Cu9Au2Zn (P4/mmm), (113) surface
functional: ML-DFT (r2SCAN)
surface energy per unit area: 1.44 J/m^2

monoclinic Pd-Ni-Mg compound Pd₈Ni₂Mg (1 1 2) surface (C2/m, #12)
functional: ML-RPBE
adsorption energy of atomic hydrogen at the GGA-RPBE level: -0.43 eV

monoclinic MoP₂O₇ (P2₁, #4)
functional: ML-r²SCAN+U
compression modulus: 64 GPa

hexagonal Sr₈Sb₂Pd₂Pt₁₅ (P-6m2, #187)
functional: ML-r²SCAN+rVV10
predicted energy band gap: 0.00 eV

Bi12BrCl3O16 (P63/mmc), neutral Bi vacancy, Bi-rich
functional: ML-r²SCAN+U
ΔE_f: 5.12 eV

tetragonal AgGaSiS₄ (I-4, #82), Ag vacancy defect (VAg)
functional: ML-hybrid DFT (HSE06)
remark: further charges may be stable
acceptor ionization energy (0/-): 0.31 eV

trigonal TiNb₆NiB₆C (P-3c1, #165)
functional: ML-DFT (r2SCAN)
plasma energy ħω_p: 2.59 eV

Y4ZnSe3 (I4/mmm), Y and Se on each other's sites, charge: 0
functional: ML-r²SCAN+rVV10
total energy change on exchanging the positions of two nearby atoms: 6.33 eV